Estimated by a model fitted to DFT

When a defect pair of C at the Zr position and Mg at the Zr position in monoclinic ZrO2 (P21/c, no. 14) is calculated with ML-estimated HSE06 hybrid DFT, the pair binding energy (neutral defects, isolated defects minus complex) is 1.3 eV.